Task: estimate the ML-r2SCAN with HSE06's shift result for amorphous Na32Si17Se51 (remark: a learned potential made the glass; this method failed a lab check).
Answer: estimated Tauc gap 2.71 eV